None of the values below was calculated or measured; each is a machine-learned estimate of what the named method would yield. Some random noise has been added.

According to estimated HSE06, the binding energy (cost of moving the two defects far apart, all species neutral) for P occupying one O site and an interstitial Li atom in adjacent positions in the Cu2O lattice equals 1.9 eV.
For the defect-pair binding energy (all species neutral, positive for attraction) of the 1NN complex of W occupying one Si site with the Li_i defect in SiGe, estimated HSE06 yields about 1.61 eV.
In the case of SiGe (F-43m) containing the As-on-Ge substitution and N at a site normally held by Si as nearest neighbours, the binding energy (energy released when two neutral defects form a neutral pair) from estimated HSE06 is about 1.2 eV.
System: a single H interstitial held at a vacancy decorated with two Bi on adjacent substitutional sites in Ge (Fd-3m); functional: estimated HSE06; neutral-interstitial binding energy: 1.9 eV.
In the case of one C atom in an interstitial position where Hf meets SiGe(001) (remark: an idealized interface), the segregation energy per atom (most stable interface position minus a position inside the semiconductor) from estimated r2SCAN is -2.4 eV.
Method: estimated HSE06; property: defect binding energy (pair and separate parts all uncharged, positive means bound); structure: the 1NN complex of a single Au atom replacing Ge with Cr on the Ge sublattice in SiGe, ordered as zinc blende (the real alloy is random); value: 0.6 eV.
Note on substitutional Sn on the Si site at the interface between WGe2 and Si(110) (remark: an idealized interface): segregation energy per atom (most stable interface position minus a position inside the semiconductor) with estimated r2SCAN is -0.78 eV.
For a system consisting of a defect pair in silicon with the W_i defect next to a single Ti interstitial (remark: all defects neutral), the estimated HSE06 binding energy is about 0.9 eV.
In this work, the pairwise binding energy for F occupying one C site and Au occupying one Si site side by side in 3C-SiC (remark: all defects neutral) at the estimated HSE06 level is 3.8 eV.
